Estimated by a model fitted to DFT

- hafnium silicate (HfSiO4) [I4_1/amd, #141], B_Si-Mg_Hf complex: ML-predicted hybrid DFT (HSE06) (remark: shallow levels aren't counted) transition level above valence band (0/-1) 1.02 eV
- 4H-SiC [P63mc], Cl on C's site next to Ti on Si's site: surrogate hybrid DFT (HSE06) (remark: shallow levels aren't counted) transition level above valence band (0/-1) 2.73 eV
- low quartz (silica), V_O-F_i complex: ML-estimated hybrid DFT (HSE06) (remark: shallow levels aren't counted) transition level above valence band (+1/-1) 4.61 eV
- HZO (HfZrO4) [Pc, #7], B_Hf-W_Zr complex, an ordered alloy: surrogate hybrid DFT (HSE06) (remark: shallow levels aren't counted) transition level above valence band (+1/0) 3.49 eV
- sapphire (alumina), Cu_Al-Fe_i complex: ML-predicted hybrid DFT (HSE06) (remark: shallow levels aren't counted) transition level above valence band (+3/+2) 0.24 eV
- wurtzite GaN [P63mc], As on Ga's site next to interstitial K: estimated hybrid DFT (HSE06) (remark: shallow levels aren't counted) transition level above valence band (+3/+1) 1.86 eV
- periclase (magnesium oxide), Sr_Mg-N_i complex: estimated hybrid DFT (HSE06) (remark: shallow levels aren't counted) transition level above valence band (0/-1) 3.11 eV
- wurtzite aluminum nitride [P6_3mc, #186], Zn_Al-C_i complex: surrogate hybrid DFT (HSE06) (remark: shallow levels aren't counted) transition level above valence band (+3/+1) 1.46 eV
- beta-silicon nitride, Re_Si-Re_Si complex: surrogate hybrid DFT (HSE06) (remark: shallow levels aren't counted) transition level above valence band (-2/-3) 5.62 eV
- cubic boron arsenide [F-43m, #216], N_As-W_B complex: surrogate hybrid DFT (HSE06) (remark: shallow levels aren't counted) transition level above valence band (+1/0) 1.2 eV
- monoclinic gallium oxide, Ta_Ga-Na_i complex: ML-estimated hybrid DFT (HSE06) (remark: shallow levels aren't counted) transition level above valence band (+3/+2) 2.96 eV
- m-zirconia, Fe_Zr-La_Zr complex: ML-estimated hybrid DFT (HSE06) (remark: shallow levels aren't counted) transition level above valence band (+1/0) 0.7 eV
- Si2N2O [Cmc21], Ca on Si's site next to O on N's site: estimated hybrid DFT (HSE06) (remark: shallow levels aren't counted) transition level above valence band (-1/-3) 6.24 eV
- diamond cubic silicon [Fd-3m, #227], Ag_Si-Mn_i complex: ML-estimated hybrid DFT (HSE06) (remark: shallow levels aren't counted) transition level above valence band (0/-1) 0.97 eV
- zinc blende gallium antimonide, C_Ga-Te_Sb complex: ML-predicted hybrid DFT (HSE06) (remark: shallow levels aren't counted) transition level above valence band (+2/0) 0.12 eV
- carbon (C) [Fd-3m, #227], C_i-F_i complex: ML-hybrid DFT (HSE06) (remark: shallow levels aren't counted) transition level above valence band (0/-1) 2.34 eV